Approximate values from a learned model for possibly hypothetical materials:

## triclinic As2Se3 (arsenic selenide) [#2], substitutional ruthenium on the arsenic site
ML-DD-RSH-CAM results
remark: further charges may be stable
(+/0) charge transition level above the VBM: 0.49 eV

## CaZn2TeO6 [R3], interstitial O
ML-r2SCAN with HSE06 band edges results
remark: further charges may be stable
(+/0) charge transition level above the VBM: 1.24 eV

## AgGa3As2Se2 [P-4m2], Sr on Ag's site
ML-DFT-HSE06 results
remark: further charges may be stable
(+/0) charge transition level above the VBM: 0.97 eV

## monoclinic Ba2OI2 [#8], substitutional strontium on the iodine site
ML-DD-RSH-CAM results
remark: further charges may be stable
(+/0) charge transition level above the VBM: 4.08 eV

## tetragonal BaMgAsF [#129], substitutional nitrogen on the arsenic site
ML-DD-RSH-CAM results
remark: further charges may be stable
(+/0) charge transition level above the VBM: 0.44 eV

## GeSi2O6 [C2/c], N on O's site
ML-DFT-HSE06 results
remark: further charges may be stable
(+/0) charge transition level above the VBM: 1.10 eV

## tetragonal K4Ti2ZnAs4 [#111], arsenic self-interstitial
ML-r2SCAN with HSE06 band edges results
remark: further charges may be stable
(+/0) charge transition level above the VBM: 0.30 eV

## orthorhombic Ti3GeO8 [#21], substitutional antimony on the germanium site
ML-DFT-HSE06 results
remark: further charges may be stable
(+/0) charge transition level above the VBM: 3.80 eV

## orthorhombic Sc2H2Au14CN20 [#56], gold-on-scandium antisite defect
ML-DD-RSH-CAM results
remark: further charges may be stable
(+/0) charge transition level above the VBM: 0.31 eV

## tetragonal AgGaSiTe4 [#82], gallium-on-silver antisite defect
ML-DFT-HSE06 results
remark: further charges may be stable
(+/0) charge transition level above the VBM: 0.96 eV

## monoclinic Al2O3 (aluminum oxide) [#12], substitutional cobalt on the aluminum site
ML-DFT-HSE06 results
remark: further charges may be stable
(+/0) charge transition level above the VBM: 0.64 eV

## triclinic NiNb2N4 [#1], nickel self-interstitial
ML-DFT-HSE06 results
remark: further charges may be stable
(+/0) charge transition level above the VBM: 1.37 eV

## tetragonal SrCuSeF [#129], substitutional magnesium on the copper site
ML-DFT-HSE06 results
remark: further charges may be stable
(+/0) charge transition level above the VBM: 2.39 eV

## rhombohedral ZnAlAsSe [#160], substitutional titanium on the aluminum site
ML-DD-RSH-CAM results
remark: further charges may be stable
(+/0) charge transition level above the VBM: 0.82 eV

## monoclinic As2P [#12], substitutional carbon on the phosphorus site
ML-r2SCAN+rVV10 with HSE06 band edges results
remark: further charges may be stable
(+/0) charge transition level above the VBM: 0.06 eV

## SnSe2 [P-3m1], Ni on Sn's site
ML-r2SCAN+rVV10 with HSE06 band edges results
remark: further charges may be stable
(+/0) charge transition level above the VBM: 0.19 eV